interface between Hf3Al and a-ZrO2 by ML-r2SCAN meta-GGA (remark: a learned potential made the glass) → unrelaxed interfacial separation energy per unit area 4.01 J/m2
interface between crystalline Nb3Mo and a-SiO2 by ML-r2SCAN meta-GGA (remark: a learned potential made the glass) → unrelaxed interfacial separation energy per unit area 2.20 J/m2
largely disordered NbPt on amorphous Al2O3 by ML-r2SCAN meta-GGA (remark: a learned potential made the glass) → unrelaxed interfacial separation energy per unit area 3.03 J/m2
NbSr on amorphous HfO2 by ML-r2SCAN meta-GGA (remark: a learned potential made the glass) → unrelaxed interfacial separation energy per unit area 2.55 J/m2